# Output of a DFT surrogate for possibly hypothetical materials

With ML-r2SCAN, we obtain for the (11-22) face of Nb5RhGa2 (P6_3/mcm, #193) a work function of 4.10 eV.
With ML-r2SCAN, we obtain for the (001) face of Ca2AgAl (P2_1/m, #11) a work function of 2.53 eV.
With ML-r2SCAN, we obtain for the (0001) face of Mn2SbTe (P-6m2, #187) a work function of 5.03 eV.
Calculations on the (101) face of KPd2P2 (I4/mmm, #139) with ML-r2SCAN yield a work function of 2.98 eV.